Estimated by a model fitted to DFT

monoclinic ZrO2, N_{O}-Mo_{Zr} pair | ML-hybrid DFT (HSE06) | complex binding energy ((Mo_{Zr}–N_{O})^••••••• from Mo_{Zr}^•• + N_{O}^•••••, positive if bound) -1.69 eV
MgO (space group Fm-3m), Ti_{Mg}-Al_{Mg} pair | ML-estimated hybrid DFT (HSE06) | complex binding energy (Fermi level in the middle of the gap, positive if bound) -0.38 eV
beta-Ga2O3 (space group C2/m), C on O's site next to interstitial Fe | ML-predicted hybrid DFT (HSE06) | complex binding energy ((C_{O}–Fe_{i})^•••••• from C_{O}^•••• + Fe_{i}^••, positive if bound) -1.9 eV
bixbyite In2O3, W_{In}-Se_{O} pair | surrogate hybrid DFT (HSE06) | complex binding energy (neutral pair from neutral constituents, positive if bound) 0.16 eV